Surrogate-model predictions

* 4H-SiC, B on the C sublattice as a nearest neighbour of a single Pt atom replacing C: ML-HSE06 binding energy (positive if they attract) (between neutral defects) 1.83 eV
* alpha-quartz SiO2, Te occupying one O site with B occupying one Si site as its nearest neighbour: estimated HSE06 stabilization energy of the pair in B_Si(+1) + Te_O(+2) → B_Si–Te_O(+3) 4.02 eV
* ZnSe (space group F-43m), Sn_int(+2), zinc-blende: ML-estimated r2SCAN diffusion barrier 1 eV
* zircon, ZrSiO4, complex of Ca at a Zr site and a missing O atom: estimated HSE06 binding energy (attraction positive) for Ca_Zr(-2) + v_O(0) → Ca_Zr–v_O(-2) 0.3 eV
* InGaZnO4 (space group P2/m), complex of substitutional Ta on the In site and Mn at a site normally held by Zn at nearest-neighbour separation, an ordered alloy: ML-predicted HSE06 binding energy at E_F = the valence band's top -0.98 eV
* wurtzite BeO, nearest-neighbor pair of Si replacing a Be atom and a Nb atom occupying a Be site: ML-HSE06 binding energy (positive if they attract) (Nb_Be(-2) + Si_Be(-2) → Nb_Be–Si_Be(-4)) 0.93 eV
* wurtzite AlN, Fe on the Al sublattice with Re at a site normally held by Al as its nearest neighbour: ML-predicted HSE06 energy lowering upon pairing, Fe_Al(0) + Re_Al(+3) → Fe_Al–Re_Al(+3) -0.05 eV
* silicon, substitutional Al on the Si sublattice paired with a N_i interstitial: ML-HSE06 binding energy (positive if they attract) (Al_Si(-1) + N_i(+1) → Al_Si–N_i(0)) 1.15 eV
* monoclinic HfO2, Cu_Hf substitution next to substitutional Sc on the Hf sublattice: ML-predicted HSE06 binding energy of the -3 complex -0.18 eV
* bulk 2H-MoS2, complex of C substituting for Mo and La in place of one Mo atom: surrogate HSE06 binding energy (positive if they attract) (C_Mo(0) + La_Mo(-1) → C_Mo–La_Mo(-1)) 1.28 eV
* monoclinic ZrO2 (space group P21/c), Sc in place of one Zr atom beside a Be atom occupying a Zr site: ML-estimated HSE06 (remark: shallow levels aren't counted) thermodynamic charge transition level (0/-1) from the valence band 1.09 eV
* HfZrO4 (space group Pc), vacant Hf site directly beside the B_Zr substitutional defect, an ordered alloy: ML-estimated HSE06 binding energy (attraction positive) for B_Zr(-1) + v_Hf(-4) → B_Zr–v_Hf(-5) 0.29 eV
* β-Si3N4, hafnium at a silicon site next to substitutional phosphorus on the silicon sublattice: ML-predicted HSE06 neutral-state association energy 0.95 eV
* wurtzite GaN (space group P63mc), complex of Y replacing a Ga atom and interstitial N: ML-estimated HSE06 defect-pair binding energy for Y_Ga(0) + N_i(+1) → Y_Ga–N_i(+1) 0.03 eV
* HfSiO4, interstitial Fe atom carrying total charge +4, zircon-type: ML-predicted HSE06 activation energy for migration 0.9 eV
* theta-Al2O3, Mo_Al-F_i pair: surrogate HSE06 binding energy (positive if they attract) (Mo_Al(0) + F_i(-1) → Mo_Al–F_i(-1)) 0.43 eV